Compound; Space group; Case; Functional; Remark; Result
HoTi2; P6/mmm; (10-10) surface; ML-r2SCAN meta-GGA; -; work function 3.18 eV
B2La4O9; P21/c; oxygen vacancy; ML-DD-RSH-CAM; further charges may be stable; transition level above valence band (+1/0) 5.82 eV
Zr2Ag/Si (110) Schottky contact, with segregated Be; -; -; ML-r2SCAN meta-GGA; -; interface energy -0.66 J/m²
BaBiCl6K(11-24) surface; P-31c; -; ML-r2SCAN meta-GGA; -; surface energy 0.18 J/m2